Properties predicted by machine learning for real and hypothetical materials (not first-principles results).

Calculations on an In<sub>0.875</sub>Ga<sub>0.125</sub>As<sub>0.375</sub>P<sub>0.625</sub>/CdSe<sub>1−x</sub>Te<sub>x</sub> (x = 0.1875) heterostructure, coherently strained to (001)-oriented GaSb with ML-HSE06 + spin-orbit coupling (remark: this method failed a lab check) yield a VBM of the first layer relative to the second layer of 0.40 eV.
Calculations on a CdS<sub>1−x</sub>Se<sub>x</sub> (x = 0.4375)/In<sub>0.0625</sub>Al<sub>0.8125</sub>Ga<sub>0.125</sub>As<sub>0.625</sub>Sb<sub>0.375</sub> heterostructure, coherently strained to (001)-oriented InP with ML-HSE06 + spin-orbit coupling (remark: this method failed a lab check) yield a VBM of the first layer relative to the second layer of -1.17 eV.
With ML-HSE06 + spin-orbit coupling, we obtain for an Al<sub>x</sub>Ga<sub>1−x</sub>P (x = 0.6875)/AlAs<sub>1−x</sub>P<sub>x</sub> (x = 0.6875) heterostructure, coherently strained to (001)-oriented Al<sub>0.125</sub>Ga<sub>0.875</sub>P (remark: this method failed a lab check) a VBM of the first layer relative to the second layer of -0.10 eV.
Calculations on an In<sub>0.375</sub>Al<sub>0.125</sub>Ga<sub>0.5</sub>As/In<sub>x</sub>Ga<sub>1−x</sub>As (x = 0.25) heterostructure, coherently strained to (110)-oriented GaAs with ML-HSE06 + spin-orbit coupling (remark: this method failed a lab check) yield a VBM of the first layer relative to the second layer of -0.02 eV.
With ML-HSE06 + spin-orbit coupling, we obtain for In0.125Al0.625Ga0.25N/Mg0.3125Cd0.125Zn0.5625O on GaN(10−10) (remark: this method failed a lab check) a VBM of the first layer relative to the second layer of -0.09 eV.
Calculations on an AlSb/In<sub>0.3125</sub>Al<sub>0.6875</sub>As<sub>0.25</sub>Sb<sub>0.75</sub> heterostructure, coherently strained to (110)-oriented InP with ML-HSE06 + spin-orbit coupling (remark: this method failed a lab check) yield a VBM of the first layer relative to the second layer of -0.04 eV.
Calculations on In0.1875Al0.8125Sb/In0.6875Al0.3125As0.75Sb0.25 on In0.875Al0.125As(001) with ML-HSE06 + spin-orbit coupling (remark: this method failed a lab check) yield a VBM of the first layer relative to the second layer of 0.31 eV.
Calculations on a Ge/Si<sub>1−x</sub>Ge<sub>x</sub> (x = 0.0625) heterostructure, coherently strained to (001)-oriented Si<sub>0.6875</sub>Ge<sub>0.3125</sub> with ML-HSE06 + spin-orbit coupling (remark: this method failed a lab check) yield a VBM of the first layer relative to the second layer of 0.86 eV.
Calculations on a Si<sub>1−x</sub>Ge<sub>x</sub> (x = 0.6875)/GaAs heterostructure, coherently strained to (110)-oriented GaAs with ML-HSE06 + spin-orbit coupling (remark: this method failed a lab check) yield a VBM of the first layer relative to the second layer of 0.38 eV.
Calculations on an In<sub>0.4375</sub>Al<sub>0.3125</sub>Ga<sub>0.25</sub>P/Hg<sub>0.4375</sub>Zn<sub>0.5625</sub>S<sub>0.4375</sub>Se<sub>0.4375</sub>Te<sub>0.125</sub> heterostructure, coherently strained to (110)-oriented GaAs with ML-HSE06 + spin-orbit coupling (remark: this method failed a lab check) yield a VBM of the first layer relative to the second layer of -0.19 eV.
Calculations on an In<sub>0.375</sub>Al<sub>0.625</sub>As<sub>0.4375</sub>Sb<sub>0.5625</sub>/In<sub>x</sub>Al<sub>1−x</sub>As (x = 0.0625) heterostructure, coherently strained to (001)-oriented GaSb with ML-HSE06 + spin-orbit coupling (remark: this method failed a lab check) yield a VBM of the first layer relative to the second layer of 0.31 eV.
With ML-HSE06 + spin-orbit coupling, we obtain for an Al<sub>x</sub>Ga<sub>1−x</sub>P (x = 0.3125)/In<sub>0.375</sub>Al<sub>0.5</sub>Ga<sub>0.125</sub>As<sub>0.875</sub>P<sub>0.125</sub> heterostructure, coherently strained to (001)-oriented GaAs (remark: this method failed a lab check) a VBM of the first layer relative to the second layer of -0.27 eV.
With ML-HSE06 + spin-orbit coupling, we obtain for an In<sub>0.1875</sub>Al<sub>0.0625</sub>Ga<sub>0.75</sub>As/Al<sub>x</sub>Ga<sub>1−x</sub>Sb (x = 0.75) heterostructure, coherently strained to (001)-oriented InP (remark: this method failed a lab check) a VBM of the first layer relative to the second layer of -0.46 eV.
Calculations on an In<sub>x</sub>Al<sub>1−x</sub>As (x = 0.375)/In<sub>x</sub>Al<sub>1−x</sub>As (x = 0.5625) heterostructure, coherently strained to (110)-oriented InP with ML-HSE06 + spin-orbit coupling (remark: this method failed a lab check) yield a VBM of the first layer relative to the second layer of -0.07 eV.
With ML-HSE06 + spin-orbit coupling, we obtain for InSb/Cd0.4375Mg0.5625Te on Hg0.5Cd0.5Te(001) (remark: this method failed a lab check) a VBM of the first layer relative to the second layer of 1.07 eV.
Calculations on a ZnS/In<sub>0.25</sub>Al<sub>0.4375</sub>Ga<sub>0.3125</sub>As<sub>0.25</sub>P<sub>0.3125</sub>Sb<sub>0.4375</sub> heterostructure, coherently strained to (110)-oriented GaAs with ML-HSE06 + spin-orbit coupling (remark: this method failed a lab check) yield a VBM of the first layer relative to the second layer of -1.83 eV.